Output of a DFT surrogate for possibly hypothetical materials (not simulated directly):

We ran ML-PBEsol on the (021) surface of EuFe2Co3Ge4 (space group Cmmm) and found that its surface energy is 1.7 J m⁻².
When the (130) surface of barium samarium sulfide (BaSm₂S₄) (space group #63) is calculated with ML-r2SCAN+rVV10, the surface energy is 0.7 J m⁻².
When the (10-11) surface of gold titanium selenide (Au₃TiSe₄) (space group #144) is calculated with ML-r2SCAN+rVV10, the surface energy is 0.4 J m⁻².
We ran ML-r2SCAN+U on VMg₃Ca₆Ba₆O₁₆(001) surface (space group #6) and found that its surface energy is 0.7 J m⁻².